# Learned estimates of DFT results for known or invented materials (not calculations)

ML-DFT-r2SCAN predicts that a-HfO2 with a crystalline Cu3VN4 overlayer, interfacial oxygen 7 nm⁻² (remark: a learned potential made the glass) has a unrelaxed work of separation of 3.02 J/m².

ML-DFT-r2SCAN predicts that a-ZrO2 with a crystalline RuTa overlayer (remark: a learned potential made the glass) has a unrelaxed work of separation of 3.71 J/m².

ML-DFT-r2SCAN predicts that a-HfO2 with a CdRu overlayer (remark: a learned potential made the glass) has a unrelaxed work of separation of 0.62 J/m².

ML-DFT-r2SCAN gives crystalline TaTi on amorphous HfO2 with 7 O/nm² between them (remark: a learned potential made the glass) a unrelaxed work of separation of 3.05 J/m².

ML-DFT-r2SCAN gives a-ZrO2 with an IrPt overlayer, interfacial oxygen 4.5 nm⁻² (remark: a learned potential made the glass) a unrelaxed work of separation of 2.21 J/m².

ML-DFT-r2SCAN predicts that LaNi on amorphous HfO2 (remark: a learned potential made the glass) has a unrelaxed work of separation of 2.89 J/m².

ML-DFT-r2SCAN gives a-HfO2 with a largely disordered LaPt overlayer, interfacial oxygen 2 nm⁻² (remark: a learned potential made the glass) a unrelaxed work of separation of 3.42 J/m².

ML-DFT-r2SCAN predicts that Pb3Os on amorphous ZrO2 with 4.5 O/nm² between them (remark: a learned potential made the glass) has a unrelaxed work of separation of 1.77 J/m².

ML-DFT-r2SCAN gives Sb3Hf on amorphous HfO2 with 4.5 O/nm² between them (remark: a learned potential made the glass) a unrelaxed work of separation of 3.04 J/m².

ML-DFT-r2SCAN predicts that Ca3Cr on amorphous Al2O3 (remark: a learned potential made the glass) has a unrelaxed work of separation of 2.90 J/m².

ML-DFT-r2SCAN predicts that a-Al2O3 with a Pd3Co overlayer (remark: a learned potential made the glass) has a unrelaxed work of separation of 1.15 J/m².

ML-DFT-r2SCAN predicts that a-HfSiO4 with a crystalline HfTi overlayer (remark: a learned potential made the glass) has a unrelaxed work of separation of 3.40 J/m².

ML-DFT-r2SCAN predicts that a-SiO2 with a MoSi3 overlayer (remark: a learned potential made the glass) has a unrelaxed work of separation of 0.45 J/m².

ML-DFT-r2SCAN gives PdSc on amorphous Al2O3 (remark: a learned potential made the glass) a unrelaxed work of separation of 2.94 J/m².

ML-DFT-r2SCAN predicts that a-Al2O3 with a crystalline Tc3Ru overlayer, interfacial oxygen 7 nm⁻² (remark: a learned potential made the glass) has a unrelaxed work of separation of 1.57 J/m².

ML-DFT-r2SCAN gives a-Al2O3 with a crystalline Ta3Be overlayer (remark: a learned potential made the glass) a unrelaxed work of separation of 3.45 J/m².